Machine-learning estimates (not calculations):

## Ba2Ni4AuGa3 in P-4m2, #115
ML-DFT-r2SCAN results
predicted band-gap energy: 0.00 eV

## Na4GaGe2SbAs4 in P4/mmm, #123
ML-DFT-HSE06 results
predicted band-gap energy: 0.30 eV